Estimates for ideal, clean interfaces

ML-r²SCAN+rVV10 predicts that tetragonal CoGa<sub>3</sub>(100) covered by cubic CoSi<sub>2</sub>(110) has a work of separation of 2.58 J/m².

ML-r²SCAN+rVV10 predicts that tetragonal CuAlSe<sub>2</sub>(103) covered by cubic AlP(110) has a work of separation of 0.86 J/m².